These calculated values have been blurred a little, so none is exact

SiC, +1 state of K interstitial, 4H by approximate HSE06 (remark: r2SCAN's barrier changed by -0.42 eV from the smaller supercell to the larger, so it may not be converged in the cell's size; At the highest saddle the closed shell isn't the lowest electronic state) -> migration barrier (within the (0 0 1) plane) 1.84 eV
HfO2 [P21/c], Si migration by the interstitial mechanism, monoclinic, charge +4 by approximate HSE06 -> energy barrier for diffusion (excluding formation) (within the (1 0 0) plane) 2.73 eV
bulk 2H-WS2, N interstitial with charge 0, unpaired electrons: 1 by approximate HSE06 -> rate-limiting migration barrier (within the (0 0 1) plane) 2.35 eV
AlN [P63mc], mobile interstitial Hf in the +2 charge state, wurtzite by approximate HSE06 -> kinetic barrier to long-range diffusion (within the (0 0 1) plane) 2.64 eV
Pt, Re_Pt-V_Pt pair, fcc by approximate r2SCAN -> migration barrier (in all three dimensions) 3.17 eV
hafnon, HfSiO4, interstitial Cl atom in charge state -1 by approximate HSE06 (remark: In r2SCAN a form with the displaced host atom further from the guest, or the host further rearranged, lies up to 0.6 eV below the lowest compact form) -> migration barrier (along [0 0 1]) 0.42 eV